Surrogate-model predictions

Q: What does ML-predicted HSE06 give for an interstitial Co atom next to a single Si atom replacing O in monoclinic ZrO2?
A: The pair binding energy (Si_O(+6) + Co_i(+1) → Si_O–Co_i(+7)) is -0.62 eV.

Task: estimate the surrogate HSE06 result for the Co_i defect and Se on the N sublattice side by side in wurtzite GaN [P63mc].
Answer: complex binding energy, Se_N(+1) + Co_i(+2) → Se_N–Co_i(+3) -1.1 eV

Q: What does ML-HSE06 give for an extra Mn atom between lattice sites immediately neighbouring Be occupying one Si site in 4H-SiC?
A: The binding energy (positive if they attract) (between neutral defects) is 4.92 eV.

Task: estimate the ML-estimated HSE06 result for the Cu_Ga substitutional defect as a nearest neighbour of a single Ga vacancy in β-Ga2O3 [C2/m].
Answer: binding energy (positive if they attract) (Cu_Ga(-1) + v_Ga(-3) → Cu_Ga–v_Ga(-4)) -0.49 eV

Task: estimate the ML-estimated HSE06 result for beryllium substituting for hafnium paired with an extra, interstitial nitrogen atom in polar orthorhombic HfO2.
Answer: binding energy (positive if they attract) (Be_Hf(-1) + N_i(+2) → Be_Hf–N_i(+1)) 3.3 eV

Task: estimate the surrogate HSE06 result for the Cu_i-Cu_i complex in alpha-quartz SiO2.
Answer: charge-neutral pair binding energy 3.8 eV